Surrogate-model predictions

crystal  theory  remark  work of separation [J/m^2]
rhombohedral CdCl₂(0001)/α-GaF₃(01-12)  ML-r2SCAN+rVV10  -  0.15
orthorhombic Cu₂GeTe₃(121)/CuAu-type NbIr(101)  ML-r2SCAN+rVV10  -  2.35
NaCl-type KI(100)/cubic PbSe(100)  ML-r2SCAN+rVV10  -  0.24
Pm-3m Pd3Sn(100) on Cmcm TiSi2(010)  ML-r2SCAN+rVV10  -  4.17
ε-Cu₁₅Si₄(100)/tetragonal SnO₂(100)  ML-r2SCAN+rVV10  this method failed a lab check: work of separation  1.44
hexagonal Ru(10-10)/face-centered cubic Rh(111)  ML-r2SCAN+rVV10  -  5.32
P212121 BaSiO3(001) on P-3m1 CaMg2Sb2(10-11)  ML-r2SCAN+rVV10  -  0.71
hexagonal TiSe(10-10)/rhombohedral Zr₃O(0001)  ML-r2SCAN+rVV10  -  2.53
cubic CoGa(110)/cubic LaPt₂(111)  ML-r2SCAN+rVV10  -  2.74
cubic LaSn₃(110)/hexagonal PtSb(10-11)  ML-r2SCAN+rVV10  -  2.07
Fm-3m ScSe(100) on Pm-3m Na3OCl(100)  ML-r2SCAN+rVV10  this method failed a lab check: work of separation  1.21
body-centered cubic W(100)/cubic SiGe(110)  ML-r2SCAN+rVV10  this method failed a lab check: work of separation  4.26
cubic ZrC(100)/tetragonal TiAlN₂(110) [rock salt (100)]  ML-r2SCAN+rVV10  -  1.53
chalcopyrite AgGaTe₂(101)/orthorhombic BiTaO₄(010)  ML-r2SCAN+rVV10  -  0.35
cubic TiC(100)/SiC(100) (F-43m)  ML-r2SCAN+rVV10  this method failed a lab check: work of separation  3.88
orthorhombic TiGe₂(111)/monoclinic LaNbO₄(110)  ML-r2SCAN+rVV10  this method failed a lab check: work of separation  0.68
MgCu2-type YNi₂(110)/body-centered cubic Mo(110)  ML-r2SCAN+rVV10  -  4.26
3C-Ag(111)/cubic V₃Ge(111)  ML-r2SCAN+rVV10  -  2.51
cubic GaP(100)/cubic RbF(100)  ML-r2SCAN+rVV10  -  0.56
body-centered cubic W(110)/hexagonal FeSn(0001)  ML-r2SCAN+rVV10  -  4.71
tetragonal ZrAl₃(001)/rhombohedral CdCl₂(0001)  ML-r2SCAN+rVV10  this method failed a lab check: work of separation  0.27
tetragonal FePt(001)/full-Heusler Co₂FeSi(100)  ML-r2SCAN+rVV10  -  7.25
P63/mmc C(0001) on Pm-3m TbMg(110)  ML-r2SCAN+rVV10  -  0.97
cubic LaPb₃(110)/rhombohedral B(11-20)  ML-r2SCAN+rVV10  this method failed a lab check: work of separation  2.26